Estimated by a model fitted to DFT

- film of cubic KCl(100) on trigonal Hf$_{2}$N$_{2}$S(0001): ML-r2SCAN+rVV10 work of interfacial separation 0.35 J/m²
- film of cubic YPtSb(110) on rhombohedral SrZrN$_{2}$(10-14): ML-r2SCAN+rVV10 work of interfacial separation 1.09 J/m²
- film of cubic PtIn$_{2}$(110) on orthorhombic CaBr$_{2}$(110): ML-r2SCAN+rVV10 (remark: this method failed a lab check: work of separation) work of interfacial separation 0.34 J/m²
- film of tetragonal Ga$_{2}$Te$_{5}$(101) on orthorhombic YF$_{3}$(010): ML-r2SCAN+rVV10 work of interfacial separation 0.22 J/m²
- Fm-3m HfB12(110) on I41md TaP(103): ML-r2SCAN+rVV10 work of interfacial separation 3.06 J/m²
- film of monoclinic Nb$_{6}$C$_{5}$(11-1) on cubic Cs(110): ML-r2SCAN+rVV10 work of interfacial separation 0.99 J/m²
- film of hexagonal AuSn(10-10) on rhombohedral NaInS$_{2}$(10-14): ML-r2SCAN+rVV10 (remark: this method failed a lab check: work of separation) work of interfacial separation 0.48 J/m²
- film of cubic SrN$_{2}$O$_{6}$(100) on cubic Si(100): ML-r2SCAN+rVV10 work of interfacial separation 2.06 J/m²
- film of cubic LaPb$_{3}$(111) on tetragonal LuVO$_{4}$(100): ML-r2SCAN+rVV10 (remark: this method failed a lab check: work of separation) work of interfacial separation 0.93 J/m²
- film of tetragonal Gd$_{2}$BiO$_{2}$(103) on tetragonal AlGaAs$_{2}$(100) [zincblende (110)]: ML-r2SCAN+rVV10 (remark: this method failed a lab check: work of separation) work of interfacial separation 0.96 J/m²
- film of cubic TiN(100) on cubic Cu(110): ML-r2SCAN+rVV10 work of interfacial separation 1.77 J/m²
- film of trigonal Sc$_{2}$C(0001) on tetragonal Bi$_{2}$O$_{2}$Te(101): ML-r2SCAN+rVV10 (remark: this method failed a lab check: work of separation) work of interfacial separation 3.61 J/m²
- film of cubic NaI(110) on rhombohedral BiFeO$_{3}$(11-20): ML-r2SCAN+rVV10 work of interfacial separation 0.62 J/m²
- film of tetragonal ZnGa$_{2}$S$_{4}$(100) on rhombohedral ZnSnF$_{6}$(01-12): ML-r2SCAN+rVV10 work of interfacial separation 0.31 J/m²
- Ca(001)/SnO$_{2}$(101) (rutile type) stack: ML-r2SCAN+rVV10 (remark: this method failed a lab check: a work of adhesion's change between two substrates) work of separation (WoS) 3.37 J/m²
- film of orthorhombic Ni$_{3}$B(001) on tetragonal MgF$_{2}$(110): ML-r2SCAN+rVV10 (remark: this method failed a lab check: work of separation) work of interfacial separation 0.77 J/m²